ML-r²SCAN with HSE06 band edges gives F vacancy in Na3ScF6 (P21/c) (remark: further charges may be stable) a transition level above valence band (0/-1) of 8.52 eV.

ML-DFT-r2SCAN predicts that Y5Co2 (C2/c) has a plasma frequency of 1.47 eV.

ML-DFT-r2SCAN gives PtSn<sub>4</sub> on top of aluminum phosphide (110) an interface energy of 0.89 J/m².

ML-DFT-r2SCAN predicts that crystalline NbTiN<sub>2</sub>/zirconia, interfacial oxygen 2 nm⁻² (remark: a learned potential made the glass) has a unrelaxed work of separation of 3.63 J/m².

ML-r²SCAN+U predicts that K3Na3V2Fe3Si12O33 (P-1) has a formation energy of -2.77 eV per atom.

ML-r²SCAN+rVV10 gives the SnNI homobilayer (remark: this method failed a lab check) a work of separation of 0.234 J/m².

ML-HSE06 with spin-orbit coupling predicts that Ba2GdCl7 (P21/c) has an estimated band gap of 5.94 eV.

ML-r²SCAN+rVV10 predicts that CrAgAu<sub>8</sub> (#15) has a bulk modulus of 151 GPa.

ML-DFT-r2SCAN gives Mg<sub>2</sub>Pt<sub>3</sub>Al<sub>5</sub> (#36) an estimated band gap of 0.00 eV.

ML-r²SCAN+rVV10 predicts that monolayer GaSe on VS2 has a unrelaxed work of separation of 0.27 J/m².

ML-r²SCAN+rVV10 predicts that a (0001)-oriented surface of Bi<sub>2</sub>Si<sub>2</sub>Te<sub>2</sub>Se<sub>3</sub> (#164) has an ionization potential of 5.14 eV.

ML-r²SCAN+rVV10 gives Nd<sub>5</sub>AgTe<sub>4</sub> (#71) a shear modulus of 28.0 GPa.

ML-r²SCAN+rVV10 predicts that a (111)-oriented surface of BaTiSi<sub>2</sub>O<sub>7</sub> (#1) has an ionization potential of 6.35 eV.

ML-DFT-r2SCAN predicts that Nb<sub>6</sub>IrAl (#200) has an estimated band gap of 0.00 eV.

ML-r²SCAN+rVV10 predicts that the interface between zinc(0001) and β-YF3-structured yttrium fluoride (111) (remark: this method failed a lab check) has a work of separation of 0.38 J/m².

ML-DFT-r2SCAN gives YPdAs2 (P4/nmm) a mean linear thermal expansion at 300 K of 14.9 ppm/K.